Formula; Theory; Estimated first layer's gap [eV]
ZnS1−xTex (x = 0.3125)–InxGa1−xAs (x = 0.0625) heterointerface, coherently strained to (110)-oriented GaAs; ML-HSE06 with spin–orbit coupling; 1.96
InxAl1−xAs (x = 0.1875)–Ge heterointerface, coherently strained to (001)-oriented GaAs; ML-HSE06 with spin–orbit coupling; 1.83
In0.0625Ga0.9375As0.8125Sb0.1875–AlxGa1−xSb (x = 0.375) heterointerface, coherently strained to (001)-oriented Al0.6875Ga0.3125Sb; ML-HSE06 with spin–orbit coupling; 0.171
GaAs0.4375P0.5625/Zn0.375Cd0.625S on GaAs(001); ML-HSE06 with spin–orbit coupling; 1.75
InxAl1−xAs (x = 0.5)–In0.375Al0.625As0.5625P0.4375 heterointerface, coherently strained to (001)-oriented GaSb; ML-HSE06 with spin–orbit coupling; 0.96
In0.3125Ga0.6875P0.5625Sb0.4375–InxGa1−xP (x = 0.5) heterointerface, coherently strained to (001)-oriented InP; ML-HSE06 with spin–orbit coupling; 0.97
In0.0625Al0.5Ga0.4375As–InxGa1−xP (x = 0.125) heterointerface, coherently strained to (110)-oriented AlP; ML-HSE06 with spin–orbit coupling; 1.24
InxGa1−xAs (x = 0.9375)–AlxGa1−xSb (x = 0.4375) heterointerface, coherently strained to (001)-oriented InP; ML-HSE06 with spin–orbit coupling; 0.329
In0.5625Al0.4375As0.5Sb0.5–In0.3125Al0.6875As0.4375P0.5625 heterointerface, coherently strained to (001)-oriented GaSb; ML-HSE06 with spin–orbit coupling; 0.92
In0.1875Ga0.8125Sb/In0.6875Ga0.3125As0.5P0.5 on InAs(001); ML-HSE06 with spin–orbit coupling; 0.441
ZnxMg1−xS (x = 0.125)–Si1−xGex (x = 0.71875) heterointerface, coherently strained to (110)-oriented Si0.21875Ge0.78125; ML-HSE06 with spin–orbit coupling; 4.24
Al0.4375Ga0.5625P0.6875Sb0.3125/AlAs0.9375P0.0625 on AlAs0.8125P0.1875(001); ML-HSE06 with spin–orbit coupling; 1.47